Surrogate-model predictions

With ML-HSE06, we obtain for a complex of a V_O vacancy and an extra, interstitial nickel atom in polar orthorhombic HfO2 in Pca21 a fixed-charge binding energy for v_O(-1) + Ni_i(0) → v_O–Ni_i(-1) of 1.31 eV.
Calculations on nitrogen replacing a carbon atom beside aluminum substituting for silicon in 4H-SiC in P63mc with estimated HSE06 yield a binding energy at E_F = mid-gap of 0.96 eV.